# A fitted model's guesses

ML-HSE06 gives CaWNF5 [#8] a total (electronic + ionic) dielectric constant of 5.72.
ML-r2SCAN predicts that Ac3In4Ag3S12 [#122] has an elastic shear modulus of 18.7 GPa.
ML-r2SCAN+rVV10 predicts that a-Te-Ti-Ge-In (31 at.% Ti, 10 at.% Ge and 5 at.% In, balance Te) (remark: a learned potential made the glass) has a Young's modulus of 37.2 GPa.
ML-r2SCAN gives amorphous tin tantalum gallium oxide (Ta/(Sn+Ta+Ga) = 0.27, Ga/(Sn+Ta+Ga) = 0.15) (remark: a learned potential made the glass) a static dielectric constant ε_0 of 15.0.